Predictions of a model fitted to DFT for known or invented materials (not simulated directly):

Sr3Se2S (Immm) by ML-r²SCAN+SOC → valence-band spin-splitting coefficient α 0.0000 eV Å
Im-3m Ra(100) on R-3m MgAl2Se4(0001), fit 2 by ML-r²SCAN+rVV10 → interface dipole Δ -1.10 eV